Machine-learning estimates, not calculations

We ran ML-predicted r2SCAN+rVV10 on β-TeO3 (01-12) covered by orthorhombic SrZrO3 (001) and found that its work per unit area to separate the interface into two free surfaces is 2.84 J m-2.
We ran ML-predicted r2SCAN+rVV10 on Pbca ZnAs(100) on P-3m1 MgI2(0001) and found that its work per unit area to separate the interface into two free surfaces is 0.17 J m-2.
We ran ML-predicted r2SCAN+rVV10 on orthorhombic CaH2 (001) covered by rhombohedral KHoS2 (0001) and found that its work per unit area to separate the interface into two free surfaces is 0.28 J m-2.
When body-centered cubic Ta (111) covered by cubic Ir (100) is calculated with ML-predicted r2SCAN+rVV10, the work per unit area to separate the interface into two free surfaces is 6.22 J m-2.